Surrogate-model predictions

With ML-predicted HSE06, we obtain for Cl at a site normally held by O next to the Mo_Ga substitutional defect in β-Ga2O3 a fixed-charge binding energy for Cl_O(+1) + Mo_Ga(0) → Cl_O–Mo_Ga(+1) of 0.02 eV.
Calculations on F on the C sublattice as a nearest neighbour of an extra C atom between lattice sites in 4H-SiC with estimated HSE06 yield a binding energy with pair and constituents neutral of 4.99 eV.
With estimated HSE06, we obtain for a Sr_In substitution paired with an extra, interstitial Li atom in bixbyite In2O3 a pair binding energy for a Fermi level at the host's own trapped hole's level of -0.02 eV.
Calculations on Li on Ga's site next to Zr on Ga's site in wurtzite GaN with ML-HSE06 yield a complex binding energy, Li_Ga(0) + Zr_Ga(+1) → Li_Ga–Zr_Ga(+1) of 0.28 eV.
Calculations on the F_O-Li_i pair in HfZrO4 (space group Pc) (an ordered alloy) with ML-estimated HSE06 yield a binding energy of the neutral pair of 0.53 eV.
Calculations on one W atom in place of a host Ge atom adjacent to the Fe interstitial in rutile GeO2 with estimated HSE06 yield a pair binding energy (W_Ge(+2) + Fe_i(+1) → W_Ge–Fe_i(+3)) of -0.7 eV.
Calculations on a Li_Al substitution next to an Al vacancy in α-Al2O3 with estimated HSE06 yield a binding energy at E_F = the valence band's top of 0.19 eV.
Calculations on a complex of a single Co interstitial and the O_F substitutional defect at nearest-neighbour separation in fluorite CaF2 with ML-estimated HSE06 yield an association energy for O_F(-1) + Co_i(+1) → O_F–Co_i(0) of 1.12 eV.